Estimated by a model fitted to DFT

ML-estimated r2SCAN+rVV10 gives cubic Laves phase NdPt2(110)/zinc-blende ZnTe(110) (remark: this method failed a lab check: work of separation) an interface separation energy of 1.36 J m⁻².
ML-estimated r2SCAN+rVV10 predicts that cubic C(100)/orthorhombic BiVO4(010) has an interface separation energy of 2.05 J m⁻².